Learned estimates of DFT results (not calculations).

Calculations on rhombohedral V2Fe4SrO12 in R3m with ML-r2SCAN yield a valence-band hole effective mass of 4 m0.

With ML-r2SCAN, we obtain for orthorhombic NbAlCa4O8 in Cmmm a Tr(κ_L)/3 of the isotopically pure material at room temperature (BTE, r2SCAN functional) of 4 W m-1 K-1.

With ML-r2SCAN+rVV10, we obtain for monoclinic InTl5I6 in C2/m a predicted energy gap of 2.1 eV.

With ML-r2SCAN+rVV10, we obtain for amorphous ZnTeS (atomic ratio Zn:Te:S = 38:16:46) (remark: a learned potential made the glass) an energy of formation of -0.5 eV atom⁻¹.

Calculations on potassium in silver at 600 K with ML-r2SCAN yield a grain boundary segregation free energy of -0.8 eV.

With ML-PBEsol, we obtain for cubic Sc2Zr2Hf2C3N3 in Fm-3m a bulk modulus B of 238 GPa.

Calculations on tetragonal SnMg2Li9 in P4/mmm with ML-r2SCAN yield a bulk modulus B of 21 GPa.

With ML-r2SCAN+rVV10, we obtain for bilayer CrTaTe4 (remark: this method failed a lab check) a work of separation of 0.35 J/m².

With ML-r2SCAN, we obtain for orthorhombic AlZn3PSe3 in Amm2 a r2SCAN electronic dielectric constant of 6.6.

Calculations on monoclinic Mo2NiO7 in P2/c with ML-r2SCAN+U+rVV10 yield a bulk modulus B of 94 GPa.

Calculations on monoclinic C14H10Zn2S2 in Cm with ML-r2SCAN+rVV10 yield a valence-band hole effective mass of 4 m0.

Calculations on a Ta3N5 (110) (Cmcm)/SrTiO3 (110) (Pm-3m) junction with ML-r2SCAN+rVV10 with HSE06 band edges yield a VBO (Ta3N5 relative to SrTiO3) of 1.7 eV.

Calculations on monoclinic ZnCu2SiTeS3 in Pc with ML-HSE06 yield a predicted energy gap of 2.3 eV.

With ML-r2SCAN+rVV10 with HSE06 band edges, we obtain for a Sr3SiO (010) (Pnma)/MoO3 (100) (Pnma) junction a VBO (Sr3SiO relative to MoO3) of 3.0 eV.

Calculations on orthorhombic Pd4MgSr2P3 in Pmm2 with ML-r2SCAN yield a plasma energy of 3.4 eV.

Calculations on Hf and Si on each other's sites in Hf2Ti3Si4 in P21/c (charge: 0) with ML-r2SCAN yield an energy cost of swapping two nearby atoms of 4.5 eV.

Calculations on O-terminated diamond (001) contacted by Rh2Si with ML-r2SCAN with HSE06 band edges (remark: this method failed a lab check) yield an electron barrier height of 3.1 eV.

Calculations on Pt2B (0001) (P63/mmc) on top of MgSb2O6 (101) (P42/mnm) with ML-r2SCAN+rVV10 (remark: this method failed a lab check) yield a work of separation of 1.7 J/m².

With ML-r2SCAN, we obtain for triclinic Mg5CaSe6 in P-1 a static dielectric constant κ of 18.

Calculations on a dilute Mn solute in Hf in P6/mmm with ML-r2SCAN yield an impurity solution energy relative to its pure element of 0.5 eV.

Calculations on orthorhombic MnGeTeO6 in Pmm2 with ML-r2SCAN+U yield a predicted energy gap of 1.0 eV.

With ML-r2SCAN+rVV10 with HSE06 band edges, we obtain for the Pt (100)/Bi2Te3 monolayer junction (remark: this method failed a lab check) an electron barrier height of -0.4 eV.

Calculations on orthorhombic Pt7Bi5Sc3(111) in Pmmm with ML-r2SCAN yield an E_vac − E_F of 4.0 eV.

With ML-r2SCAN, we obtain for amorphous ZrO2 with a largely disordered CdHf metal gate, with 2 O/nm² at the interface (remark: a learned potential made the glass; this method failed a lab check) an effective gate work function φ_m,eff of 3.5 eV.

With ML-r2SCAN, we obtain for orthorhombic Pa3GaN6 in Fdd2 a static dielectric constant κ of 38.

With ML-r2SCAN, we obtain for monoclinic Ru4GeSb3(011) in Pm a specific surface energy of 1.4 J/m².

Calculations on rhombohedral PaRb2Te3O12(10-14) in R-3m with ML-r2SCAN yield a NH3 adsorption energy using the regularized-restored SCAN (r²SCAN) functional of -1.3 eV.

Calculations on trigonal TeW5O4 in P-3m1 with ML-r2SCAN+rVV10 yield a predicted energy gap of 0.0 eV.

With ML-r2SCAN+rVV10 with HSE06 band edges, we obtain for Ti (10-11) (P63/mmc) on CaCd2As2 (0001) (P-3m1) (remark: this method failed a lab check) an electron barrier height of 0.3 eV.

Calculations on YTaO4 (001) (P2/c) on top of MgS (100) (Fm-3m) with ML-r2SCAN+rVV10 (remark: this method failed a lab check) yield a work of separation of 1.1 J/m².

Calculations on triclinic VZr2SbO7 in P1 with ML-r2SCAN+U (remark: without LO-TO splitting) yield a highest phonon wavenumber at q = 0 (without LO–TO splitting) of 740 cm-1.

Calculations on the (214) surface of NiRh3Pt12 in P4/mmm with ML-r2SCAN yield a r²SCAN adsorption energy of Cl of -1.1 eV.